Estimates for ideal, clean interfaces

* hexagonal LaGa2(0001) on top of B2 TbMg(110): ML-predicted r²SCAN+rVV10 work of interfacial separation 2.01 J/m²
* I4/mmm Ba3In2O6(001) on Fm-3m LiI(100): ML-predicted r²SCAN+rVV10 work of interfacial separation 0.86 J/m²
* P-3m1 ZrTe2(0001) on Fm-3m Ir(111): ML-predicted r²SCAN+rVV10 work of interfacial separation 1.32 J/m²
* δ-Ni2Si(001) on top of anti-Ruddlesden–Popper Ca4Bi2O(001): ML-predicted r²SCAN+rVV10 (remark: this method failed a lab check: work of separation) work of interfacial separation 1.72 J/m²
* tetragonal TiAlN2(001) [rock salt (100)] on top of rhombohedral Bi2Se3(0001): ML-predicted r²SCAN+rVV10 (remark: this method failed a lab check: work of separation) work of interfacial separation 0.96 J/m²
* pyrochlore Bi2Ru2O7(111) on top of hexagonal SrIn2P2(0001): ML-predicted r²SCAN+rVV10 (remark: this method failed a lab check: work of separation) work of interfacial separation 1.99 J/m²
* cubic V3Sn(110) on top of tetragonal CoPt(100): ML-predicted r²SCAN+rVV10 work of interfacial separation 5.6 J/m²
* tetragonal TaMoN(001) on top of rhombohedral RbPrSe2(0001): ML-predicted r²SCAN+rVV10 (remark: this method failed a lab check: work of separation) work of interfacial separation 0.33 J/m²
* Cmcm Pd3S(001) on Pm-3n Nb3Pt(110): ML-predicted r²SCAN+rVV10 work of interfacial separation 4.33 J/m²
* rutile-type SiO2(100) covered by La(001): ML-predicted r²SCAN+rVV10 (remark: this method failed a lab check: a work of adhesion's change between two substrates) work of separation (WoS) 0.81 J/m²
* Pm-3m BaNbO3(100) on F-43m TiNiSn(110): ML-predicted r²SCAN+rVV10 (remark: this method failed a lab check: work of separation) work of interfacial separation 2.03 J/m²
* orthorhombic TiSi(001) on top of orthorhombic AgCu2PS4(010): ML-predicted r²SCAN+rVV10 (remark: this method failed a lab check: work of separation) work of interfacial separation 1.2 J/m²
* rhombohedral B13C2(0001) on top of monoclinic Nb2O5(100): ML-predicted r²SCAN+rVV10 (remark: this method failed a lab check: work of separation) work of interfacial separation 3.01 J/m²
* orthorhombic Ru4Si3(001) on top of orthorhombic SrCaGe(001): ML-predicted r²SCAN+rVV10 (remark: this method failed a lab check: work of separation) work of interfacial separation 2.05 J/m²
* orthorhombic PtGe2(101) on top of hexagonal AuSn(10-11): ML-predicted r²SCAN+rVV10 work of interfacial separation 1.64 J/m²
* TiSi2(021) (Cmcm) on top of hexagonal CdSe(11-20): ML-predicted r²SCAN+rVV10 (remark: this method failed a lab check: work of separation) work of interfacial separation 0.8 J/m²
* P63/mmc C(0001) on Pnma Ni2Si(101): ML-predicted r²SCAN+rVV10 work of interfacial separation 0.56 J/m²
* trigonal Ni2In3(01-11) on top of monoclinic Cu2SiSe3(010): ML-predicted r²SCAN+rVV10 (remark: this method failed a lab check: work of separation) work of interfacial separation 1.13 J/m²
* MoO2(010) covered by V(110): ML-predicted r²SCAN+rVV10 (remark: this method has passed no lab check, and failed one on pairs that react) work of separation (WoS) 4.65 J/m²
* orthorhombic BiF3(101) on top of hexagonal CaAgP(10-10): ML-predicted r²SCAN+rVV10 work of interfacial separation 1.81 J/m²
* Pt(001) on TiO2(001) (brookite structure): ML-predicted r²SCAN+rVV10 (remark: this method failed a lab check: a work of adhesion's change between two substrates) work of separation (WoS) 1.29 J/m²
* I41/amd Mo2N(101) on P212121 As2O5(100): ML-predicted r²SCAN+rVV10 (remark: this method failed a lab check: work of separation) work of interfacial separation 4.21 J/m²
* α-V2C(010) on top of trigonal Ni2In3(0001): ML-predicted r²SCAN+rVV10 work of interfacial separation 2.6 J/m²
* hexagonal Pt2Ge(10-10) on top of orthorhombic Pd7Se4(010): ML-predicted r²SCAN+rVV10 work of interfacial separation 2.65 J/m²
* Fm-3m ThO2(110) on Fd-3m CoAl2O4(110): ML-predicted r²SCAN+rVV10 work of interfacial separation 1.76 J/m²
* cubic YB12(100) on top of cubic TbHg(110): ML-predicted r²SCAN+rVV10 work of interfacial separation 2.76 J/m²
* Al3Sc(111) on MgF2(101) (rutile structure): ML-predicted r²SCAN+rVV10 (remark: this method failed a lab check: a work of adhesion's change between two substrates) work of separation (WoS) 0.78 J/m²
* tetragonal FePt(001) on top of orthorhombic Ba3P4(110): ML-predicted r²SCAN+rVV10 (remark: this method failed a lab check: work of separation) work of interfacial separation 2.21 J/m²
* Pm-3m TmAu(110) on R-3m CsICl2(11-20): ML-predicted r²SCAN+rVV10 (remark: this method failed a lab check: work of separation) work of interfacial separation 1.77 J/m²
* fcc Pd(110) on top of cubic AlP(110): ML-predicted r²SCAN+rVV10 (remark: this method failed a lab check: work of separation) work of interfacial separation 3.43 J/m²
* Ca(001) on Ga-ended Ti2GaC(0001) (211 MAX structure): ML-predicted r²SCAN+rVV10 (remark: this method has passed no lab check, and failed one on pairs that react) work of separation (WoS) 1.94 J/m²
* fcc Ag(110) on top of trigonal GeO2(01-11): ML-predicted r²SCAN+rVV10 (remark: this method failed a lab check: work of separation) work of interfacial separation 1.89 J/m²